Surrogate-model predictions

| crystal | space group | case | functional | result |
|---|---|---|---|---|
| C (carbon) | Fd3̄m | complex formed by chromium at an interstitial site and iron at an interstitial site (Crᵢ–Feᵢ) | ML-predicted DFT-HSE06 | binding energy (positive if they attract) (Cr_i(0) + Fe_i(0) → Cr_i–Fe_i(0)) 2.81 eV |
| monoclinic ZrO2 | P21/c | Si on Zr's site next to interstitial Li | estimated DFT-HSE06 | binding energy (positive if they attract) (Si_Zr(-2) + Li_i(+1) → Si_Zr–Li_i(-1)) 1.26 eV |
| cubic aluminum arsenide | - | complex formed by substitutional copper on the aluminum site and substitutional manganese on the aluminum site (Cu_Al–Mn_Al) | ML-DFT-HSE06 | binding energy (positive if they attract) (Cu_Al(-1) + Mn_Al(-1) → Cu_Al–Mn_Al(-2)) 0.09 eV |
| zinc-blende SiGe | - | complex formed by substitutional magnesium on the silicon site and substitutional nitrogen on the silicon site (Mg_Si–N_Si), alloy with ordered site occupancy | ML-DFT-HSE06 | binding energy (positive if they attract) (Mg_Si(-1) + N_Si(+1) → Mg_Si–N_Si(0)) 0.87 eV |
| wurtzite gallium nitride | P6₃mc | complex formed by substitutional germanium on the gallium site and cobalt at an interstitial site (Ge_Ga–Coᵢ) | ML-estimated DFT-HSE06 | binding energy (positive if they attract) (Ge_Ga(+1) + Co_i(+1) + 2 e⁻ → Ge_Ga–Co_i(0)) -0.36 eV |
| wurtzite aluminum nitride | - | complex formed by substitutional chlorine on the nitrogen site and substitutional lutetium on the aluminum site (Cl_N–Lu_Al) | surrogate DFT-HSE06 | binding energy (positive if they attract) (Cl_N(0) + Lu_Al(0) → Cl_N–Lu_Al(0)) 0.44 eV |
| HfZrO₄ (HZO) | Pc | complex formed by substitutional calcium on the zirconium site and substitutional zinc on the zirconium site (Ca_Zr–Zn_Zr), alloy with ordered site occupancy | ML-predicted DFT-HSE06 | binding energy (positive if they attract) (Fermi level at the conduction band's bottom) -0.59 eV |
| BN | F-43m | As on N's site next to Ga on B's site | ML-estimated DFT-HSE06 | binding energy (positive if they attract) (As_N(+2) + Ga_B(0) → As_N–Ga_B(+2)) 0.27 eV |